Compound  Symmetry  Method  Plasma frequency [eV]
La13Mg3  P1  ML-r²SCAN  1.7
GaNi$_4$Si$_7$  P-43m  ML-r²SCAN  5.4
MgCo$_9$Cr$_2$  P4/mmm  ML-r²SCAN  3.6
In14PBi  Amm2  ML-r²SCAN  5.2
Ir$_8$Zn$_4$Nb$_9$Mn$_3$  P4/mmm  ML-r²SCAN  2.9
RhRu$_2$AgLa$_6$Ca  Pbam  ML-r²SCAN  2.1
CoMnYSi$_2$  I-4m2  ML-r²SCAN  3.2
Y$_2$Cu$_2$PtPd$_2$  C2/m  ML-r²SCAN  4.0